Rough figures, taken from calculations and perturbed at random.

Entry for arsenic diffusing interstitially in trigonal SiO2 (silicon dioxide) (P3221, α-quartz, 1- charge state): approximate DFT (r2SCAN) upper bound to the energy barrier for migration in three dimensions = 1.01 eV.
What does approximate DFT (r2SCAN) give for the upper bound to the energy barrier for migration in three dimensions of titanium diffusing interstitially in orthorhombic HfO2 (hafnium dioxide) (Pca21, polar orthorhombic, 2+ charge state, unpaired electrons: 2) (remark: r2SCAN's barrier changed by +0.40 eV from the smaller supercell to the larger, so it may not be converged in the cell's size; If the spin changes on the way, to 0 unpaired electrons, the barrier in r2SCAN could be as low as 2.57 eV)? about 3.25 eV.
For C migration by the interstitial mechanism in CaF2 (Fm-3m, fluorite-type, charge -2, unpaired electrons: 2) (remark: In r2SCAN a form with the displaced host atom further from the guest, or the host further rearranged, lies up to 0.3 eV below the lowest compact form), the upper bound to the energy barrier for migration in three dimensions at the approximate DFT (r2SCAN) level of theory is about 0.93 eV.
What does approximate DFT (r2SCAN) give for the upper bound to the energy barrier for migration in three dimensions of Cl migration by the vacancy mechanism in SnO2 (P42/mnm, rutile, on O's site, paired with a vacancy of O, charge +1) (remark: The lowest form has the vacancy as far from the guest as the definition allows, so they may repel, and be kept together only by the definition)? about 3.56 eV.
For Ni migration by the interstitial mechanism in AlN (P63mc, wurtzite, charge 0), approximate DFT (r2SCAN) gives the upper bound to the energy barrier for migration in three dimensions as 1.6 eV.
